Calculated results with some random noise added

compound & symmetry & system & functional & remark & result \\
\hline
monoclinic HfO₂ & - & F–S defect pair (Fᵢ–S_O) & approximate HSE06 & S_O–F_i(+5) can rearrange into a lower defect; the host may rearrange around S_O–F_i(+5); S_O–F_i(+5) may not be converged; S_O–F_i can rearrange into a lower defect; the host may rearrange around S_O(+6); S_O(+6) may not be converged; F_i can rearrange into a lower defect & E_bind for S_O•••••• + Fᵢ′ → (S_O-Fᵢ)••••• (positive means attraction) 3.2 eV \\
4H-SiC & P63mc & B on C's site next to a vacancy of Si & approximate HSE06 & B_C–v_Si(-1) can rearrange into a lower defect; B_C–v_Si(-2) can rearrange into a lower defect; B_C–v_Si can rearrange into a lower defect & E_CBM - E(−/2−) 0.71 eV \\
AlN & - & Zr–O defect pair (ZrAl–ON) & approximate HSE06 & - & E_bind for O_N′ + Zr_Al× → (O_N-Zr_Al)′ (positive means attraction) 1.88 eV \\
diamond cubic Si & Fd-3m & B on Si's site next to Te on Si's site & approximate HSE06 & - & E(+/0) - E_VBM 0.89 eV \\
hexagonal La2O3 & P-3m1 & Ge on La's site next to Ge on La's site & approximate HSE06 & some electrons of Ge_La–Ge_La(-4) may be the host's own; Ge_La–Ge_La(-4) may not be converged; the host may rearrange around Ge_La–Ge_La(-4) & E_bind for Ge_La′′′ + Ge_La′ → (Ge_La-Ge_La)′′′′ (positive means attraction) 0.3 eV \\
monoclinic ZrO2 & P21/c & Ta on Zr's site next to interstitial H & approximate HSE06 & - & E_bind for Ta_Zr• + Hᵢ• → (Ta_Zr-Hᵢ)•• (positive means attraction) -0.23 eV \\
garnet Al₅Y₃O₁₂ & Ia3̄d & Sbᵢ migration, charge state -1 & approximate r²SCAN & In r2SCAN a form with the displaced host atom further from the guest, or the host further rearranged, lies up to 0.4 eV below the lowest compact form; The lowest form's or the saddle's largest moves, in the smaller cell and then in HSE06, add up to over 0.8 Å, so HSE06's value is less sure & three-dimensional migration energy 0.97 eV \\
beta-Ga₂O₃ & C2/m & vacancy–Zr defect pair (VGa–ZrGa) & approximate HSE06 & the host may rearrange around Zr_Ga–v_Ga(+1); Zr_Ga–v_Ga can rearrange into a lower defect & E(+/0) - E_VBM 1.9 eV \\
ZrSiO4 & I41/amd & Al on Si's site & approximate HSE06 & - & E(+/0) - E_VBM 0.69 eV \\
HfSiO4 & I41/amd & Si on Hf's site & approximate HSE06 & - & donor ionization energy (+/0) 6.31 eV \\
quartz (SiO₂) & P3₂21 & vacancy–S defect pair (VO–SO) & approximate HSE06 & - & E_bind for Fermi energy at mid-gap (positive means attraction) 0.4 eV \\
ZrHfO₄ & Pc & Y–Ta defect pair (YHf–TaHf), long-range-ordered alloy & approximate HSE06 & some electrons of Ta_Hf–Y_Hf(-5) may be the host's own; Ta_Hf–Y_Hf(-5) may not be converged; some electrons of Ta_Hf(-4) may be the host's own & E_bind for Fermi energy at the conduction band edge (positive means attraction) -0.85 eV \\
Ge & - & divacancy (V2) (VGe–VGe) & approximate HSE06 & - & E(3−/4−) - E_VBM 0.65 eV \\
diamond-cubic C & Fd3̄m & Kᵢ migration, charge state +1 & approximate r²SCAN & - & three-dimensional migration energy 2.59 eV \\
GaAs & - & Si–Cu defect pair (SiAs–CuGa) & approximate HSE06 & Cu_Ga–Si_As can rearrange into a lower defect & E_bind for Cu_Ga′ + Si_As′ → (Cu_Ga-Si_As)′′ (positive means attraction) -0.35 eV \\
cubic BAs & F-43m & C on As's site next to Si on B's site & approximate HSE06 & - & E_bind for neutral pair from neutral constituents (positive means attraction) 3.19 eV \\
wurtzite GaN & P63mc & Fe on Ga's site next to Mg on Ga's site & approximate HSE06 & - & E_bind for neutral pair from neutral constituents (positive means attraction) 0.62 eV \\
bulk 2H-MoS₂ & P6₃/mmc & Oᵢ migration, charge state 0 & approximate HSE06 & - & migration barrier within the (0 0 1) plane 1.86 eV \\
BN & F-43m & Si on B's site next to a vacancy of N & approximate HSE06 & v_N can rearrange into a lower defect & E_bind for Si_B• + V_N× → (Si_B-V_N)• (positive means attraction) 2.86 eV \\
ZnGaInO₄ & P2/m & vacancy–Hf defect pair (VIn–HfIn), long-range-ordered alloy & approximate HSE06 & Hf_In–v_In can rearrange into a lower defect; the host may rearrange around v_In(0) & E_bind for neutral pair from neutral constituents (positive means attraction) 2.66 eV \\
α-Al₂O₃ & R3̄c & Ti–La defect pair (TiAl–LaAl) & approximate HSE06 & - & E_bind for La_Al• + Ti_Al• → (La_Al-Ti_Al)•• (positive means attraction) 0.03 eV \\
fluorite-type CaF₂ & Fm3̄m & Beᵢ migration, charge state +2 & approximate HSE06 & - & three-dimensional migration energy 0.9 eV \\
zinc-blende CdTe & F-43m & In on Cd's site next to P on Te's site & approximate HSE06 & - & E_bind for Fermi energy at mid-gap (positive means attraction) 0.3 eV \\
Au & - & Bᵢ migration & approximate r²SCAN & - & three-dimensional migration energy 0.53 eV \\
GaP & - & S–N defect pair (SP–NP) & approximate HSE06 & - & E_bind for Fermi energy at the valence band edge (positive means attraction) -0.14 eV \\
α-quartz GeO₂ & P3₁21 & H–vacancy defect pair (Hᵢ–V_O) & approximate HSE06 & the host may rearrange around H_i(-1) & E_bind for V_O× + Hᵢ′ → (V_O-Hᵢ)′ (positive means attraction) 0.53 eV \\
Si₂N₂O & Cmc2₁ & P–P defect pair (PSi–PSi) & approximate HSE06 & - & E_bind for Fermi energy at mid-gap (positive means attraction) -0.85 eV \\
CuAu-type GaInAs₂ & - & Si–Be defect pair (SiGa–BeGa), long-range-ordered alloy & approximate HSE06 & Be_Ga–Si_Ga(0) can rearrange into a lower defect & E_bind for neutral pair from neutral constituents (positive means attraction) 0.87 eV \\